Machine-learning estimates, not calculations

Crystal, Theory, Remark, Work of separation [J/m2]
Hf2S(0001) [P6_3/mmc]/ZnO(11-20) [P6_3mc], ML-predicted r²SCAN+rVV10, this method failed a lab check: work of separation, 3.62
TiRe(100) [Pm-3m]/RbErO2(10-14) [R-3m], ML-predicted r²SCAN+rVV10, this method failed a lab check: work of separation, 1.46
ZrSiSe(001) [P4/nmm]/Nb3Au(110) [Pm-3n], ML-predicted r²SCAN+rVV10, -, 2.22
WSi2(001) [I4/mmm]/KTbS2(10-11) [R-3m], ML-predicted r²SCAN+rVV10, this method failed a lab check: work of separation, 0.83